compound; theory; remark; work of adhesion Wad for rigid separation [J/m^2]
Co3Ru gate on a-HfSiO4; ML-r2SCAN meta-GGA; a learned potential made the glass; 1.17
Re3Nb gate on a-Al2O3; ML-r2SCAN meta-GGA; a learned potential made the glass; 2.61
crystalline Ni3Cu gate on a-Al2O3; ML-r2SCAN meta-GGA; a learned potential made the glass; 1.18
Cu3Ca gate on a-ZrO2, with 2 interfacial O atoms per nm²; ML-r2SCAN meta-GGA; a learned potential made the glass; 2.83
crystalline Rh3TiN4 gate on a-Al2O3; ML-r2SCAN meta-GGA; a learned potential made the glass; 1.47
Rh3Ir gate on a-HfO2; ML-r2SCAN meta-GGA; a learned potential made the glass; 1.74
CuTa gate on a-Al2O3, with 2 interfacial O atoms per nm²; ML-r2SCAN meta-GGA; a learned potential made the glass; 2.24
Ru3Ni on amorphous HfO2; ML-r2SCAN meta-GGA; a learned potential made the glass; 2.01
largely disordered LaSr on amorphous HfO2 with 7 O/nm² between them; ML-r2SCAN meta-GGA; a learned potential made the glass; 3.31
Fe gate on a-ZrO2; ML-r2SCAN meta-GGA; a learned potential made the glass; 2.35
SbBi on amorphous HfO2 with 4.5 O/nm² between them; ML-r2SCAN meta-GGA; a learned potential made the glass; 2.13
largely disordered Mg gate on a-Al2O3, with 7 interfacial O atoms per nm²; ML-r2SCAN meta-GGA; a learned potential made the glass; 2.93
largely disordered PtRe gate on a-Al2O3; ML-r2SCAN meta-GGA; a learned potential made the glass; 1.95
largely disordered MoSc gate on a-HfO2, with 4.5 interfacial O atoms per nm²; ML-r2SCAN meta-GGA; a learned potential made the glass; 3.99
crystalline AuRu gate on a-Al2O3, with 7 interfacial O atoms per nm²; ML-r2SCAN meta-GGA; a learned potential made the glass; 1.69
largely disordered Zr3Ni gate on a-HfO2, with 4.5 interfacial O atoms per nm²; ML-r2SCAN meta-GGA; a learned potential made the glass; 3.73
CuW gate on a-HfO2; ML-r2SCAN meta-GGA; a learned potential made the glass; 1.73
largely disordered Be3Pt gate on a-HfO2; ML-r2SCAN meta-GGA; a learned potential made the glass; 3.46
Ti3Y gate on a-Al2O3, with 4.5 interfacial O atoms per nm²; ML-r2SCAN meta-GGA; a learned potential made the glass; 3.18
Zn gate on a-Al2O3; ML-r2SCAN meta-GGA; a learned potential made the glass; 0.72
ReTl on amorphous HfO2; ML-r2SCAN meta-GGA; a learned potential made the glass; 0.37
crystalline Nb3Ru gate on a-HfSiO4; ML-r2SCAN meta-GGA; a learned potential made the glass; 2.16
largely disordered BaW gate on a-Al2O3, with 2 interfacial O atoms per nm²; ML-r2SCAN meta-GGA; a learned potential made the glass; 2.52
crystalline Mo3TiC4 gate on a-ZrO2, with 4.5 interfacial O atoms per nm²; ML-r2SCAN meta-GGA; a learned potential made the glass; 3.33